# Neural-network predictions

[ML-r²SCAN+D4] rhombohedral Bi2GeTe4(01-15) surface [R-3m]: valence band maximum below the vacuum level = 4.99 eV
[ML-r2SCAN] trigonal Na3Gd5OsI2Br8(0001) surface [P3]: valence band maximum below the vacuum level = 3.95 eV
[ML-r2SCAN] orthorhombic MgAs2S4(101) surface [Pnma]: valence band maximum below the vacuum level = 5.51 eV
[ML-r²SCAN+rVV10] orthorhombic Li2NdCl5(010) surface [Pnma] (remark: 4f levels left out): valence band maximum below the vacuum level = 7.89 eV